Estimates, from a fitted model

# ML-estimated band gap [eV]; ML-estimated melting point [kelvin]; ML-estimated polycrystalline shear modulus [GPa]; ML-estimated bulk modulus [GPa]
TiSnEu2As4S12 is 1.33 986 18.3 33.5
Mn2Te5 is 0.57 1052 21.3 29.9
Sn2LiCa3O6 is 3.14 1511 38.9 71
Si0.02Pb0.98Se is 0.25 1307 25.9 51
SnEuRbS4 is 1.57 1125 12.3 25.8
In0.03GaH6C0.97N is 4.92 407 7.2 11.6
iron thiogermanate is 1.01 1315 31.1 68
K0.03Cs0.97AgSe is 1.54 1018 10.8 22.7
Cd3CeAs3 is 0.39 1271 28.5 57
LaBiFe2S6 is 0.62 1296 26.2 57
Fe0.95Ba0.05O is 1.06 1626 52 143
Ca2CdTe0.25Se0.75O6 is 3.80 1625 50 118
Na2Hg2S3 is 2.44 895 12.2 25.1
W6Bi3Ta4YbO28 is 1.84 1513 52 109
Ca6Ge6O24H12 (R-3, No. 148) is 5.67 1148 30.2 64
La3WBr3O6 is 3.58 1674 39.0 83
Hf0.96S2Cu0.04 (P-3m1, No. 164) is 1.94 1768 27.3 40.0
Pnma Te3SiSb2Se8 is 1.15 689 11.7 22.8
CuIn2Se4 is 0.98 1152 18.1 38.0
In2SiAg2Te6 is 1.16 958 14.3 29.8
Al3Cs3As4 is 1.53 1295 13.0 24.1
CsRbB4O7 is 6.14 1010 20.9 33.1
CsSnBr0.86Cl2.14 is 2.42 650 9.5 19.9
CeP2Bi0.4As0.6O8 is 3.40 1380 41.0 82